Surrogate-model predictions for materials that may not exist

formula  space group  functional  polaron-renormalized hole effective mass [mₑ]
Zn6Si3Sn3As8P4  Pnnm  ML-r2SCAN+rVV10 and r2SCAN  0.344
GdYO2(O2)  Cm  ML-r2SCAN  5.8
FrLi2P  Pmmn  ML-r2SCAN+rVV10 and r2SCAN  1.31
K2LiAlAs2  Ibam  ML-r2SCAN+rVV10 and r2SCAN  1.79
ZrGeTe3O  Cmc21  ML-r2SCAN+rVV10 and r2SCAN  0.47
Ag2GeTe2S  Cmc21  ML-r2SCAN+rVV10 and r2SCAN  0.56
Ti3Cu4Sb4  I-42m  ML-r2SCAN  1.16
GeC  F-43m  ML-r2SCAN  0.52
BaSrZrZn2N4  I4/mmm  ML-r2SCAN  1.69
LiBiS2  C2/c  ML-r2SCAN  0.37
Rb2AgTaO4  Fddd  ML-r2SCAN+rVV10 and r2SCAN  10.8
NiAl2HfO6  R3  ML-r2SCAN  11.4